formula  symmetry  functional  hole density of states mass [m_e]
Li2BeCl4  Imm2  ML-r2SCAN+rVV10  5.8